# ML estimates (not simulated directly)

Compound, Space group, Case, Method, Remark, (+1/0) defect level above the top of the valence band [eV]
Rb2Na6HfH4O8, P-1, interstitial O, ML-r2SCAN with HSE06 band edges, further charges may be stable, 0.77
BeHg4Se5, #82, point defect Cl_Se, ML-r2SCAN+rVV10 with HSE06 band edges, further charges may be stable, 0.58
Mg2GeS4, #82, point defect S_i, ML-r2SCAN+rVV10 with HSE06 band edges, further charges may be stable, 0.78
AgNdO2, #166, point defect Cu_Ag, ML-DD-RSH-CAM, further charges may be stable; 4f levels left out, 1.64
VScO4, #63, point defect Br_O, ML-r2SCAN with HSE06 band edges, further charges may be stable, 3.20
Mo3Mg2O8, #186, point defect H_i, ML-DD-RSH-CAM, further charges may be stable, 1.96
La2Si2O7, #12, point defect Hf_La, ML-r2SCAN with HSE06 band edges, further charges may be stable, 5.55
SnSrO3, #62, point defect Nb_Sn, ML-r2SCAN with HSE06 band edges, further charges may be stable, 3.48